Estimates for ideal, clean interfaces

* AlTi4N3(0001) covered by Ta6S(100): estimated r2SCAN+rVV10 work of separation 4.1 J/m²
* P63/mcm Hf5Ge3(10-10) on P63/mmc La(0001): estimated r2SCAN+rVV10 work of separation 2.6 J/m²
* P-3m1 Sc2C(0001) on Fdd2 Y3Ge5(001): estimated r2SCAN+rVV10 work of separation 2.7 J/m²
* SrMg2Sb2(10-11) covered by SrCaSi(100): estimated r2SCAN+rVV10 work of separation 1 J/m²
* KYS2(10-14) covered by Mo2N(100): estimated r2SCAN+rVV10 (remark: this method failed a lab check: work of separation) work of separation 1 J/m²
* bcc W(100) covered by PrMg2(100): estimated r2SCAN+rVV10 work of separation 3.5 J/m²
* ZrS(001) covered by TbZn(110): estimated r2SCAN+rVV10 work of separation 1.7 J/m²
* P63/mmc TiSe(10-10) on P42/mnm ZnSb2O6(100): estimated r2SCAN+rVV10 (remark: this method failed a lab check: work of separation) work of separation 2.5 J/m²
* Pt(110) covered by Nb3Sn(110): estimated r2SCAN+rVV10 work of separation 6.2 J/m²
* VB(010) covered by Cr2AlC(10-10): estimated r2SCAN+rVV10 work of separation 4.1 J/m²
* BaGeO3(001) covered by SrGa4(103): estimated r2SCAN+rVV10 (remark: this method failed a lab check: work of separation) work of separation 0.7 J/m²
* Pb(001) on top of tungsten carbide-structured MoC(10−11): estimated r2SCAN+rVV10 (remark: this method has passed no lab check, and failed one on pairs that react) work of separation 1.8 J/m²